Machine-learning estimates, not calculations

{"compound": "ordered ferroelectric Hf0.5Zr0.5O2", "system": "sulfur interstitial migration, net charge 0", "method": "ML-estimated HSE06", "migration barrier [eV]": 0.92}
{"compound": "ordered zinc-blende In0.5Ga0.5As", "system": "titanium interstitial migration, net charge 0", "method": "ML-predicted r²SCAN", "migration barrier [eV]": 0.86}
{"compound": "diamond-cubic elemental silicon", "system": "barium–vacancy pair moving on the silicon sublattice, doubly positive", "method": "ML-estimated r²SCAN", "migration barrier [eV]": 2.36}
{"compound": "diamond-cubic carbon", "system": "boron interstitial migration, doubly negative", "method": "ML-r²SCAN", "migration barrier [eV]": 1.59}
{"compound": "CdTe", "space_group": "F-43m", "system": "Ge migration by the interstitial mechanism, zinc-blende, charge -2", "method": "ML-r²SCAN", "migration barrier [eV]": 0.78}
{"compound": "wurtzite aluminium nitride", "system": "germanium interstitial migration, doubly negative", "method": "ML-HSE06", "migration barrier [eV]": 1.59}
{"compound": "GeO2", "space_group": "P42/mnm", "system": "Mo migration by the interstitial mechanism, rutile, charge +1", "method": "ML-r²SCAN", "migration barrier [eV]": 1.46}
{"compound": "C54 titanium disilicide", "system": "selenium–vacancy pair moving on the silicon sublattice", "method": "ML-r²SCAN", "migration barrier [eV]": 1.03}
{"compound": "bulk 2H-moly disulfide", "system": "antimony interstitial migration, singly negative", "method": "estimated r²SCAN", "migration barrier [eV]": 0.97}
{"compound": "zinc-blende indium monophosphide", "system": "aluminum interstitial migration, singly positive", "method": "ML-predicted r²SCAN", "migration barrier [eV]": 1.27}
{"compound": "Al2O3", "space_group": "R-3c", "system": "Cu migration by the interstitial mechanism, corundum, charge 0", "method": "ML-predicted HSE06", "migration barrier [eV]": 1.51}
{"compound": "fcc gold", "system": "nitrogen–vacancy pair moving on the gold sublattice", "method": "estimated r²SCAN", "migration barrier [eV]": 0.28}